Estimates from a network trained on simulations for materials that may not exist (not first-principles results).

## amorphous Sb-S (39 at.% S, balance Sb)
ML-r2SCAN with HSE06's shift results
remark: a learned potential made the glass; this method failed a lab check
predicted Tauc band gap: 0.6 eV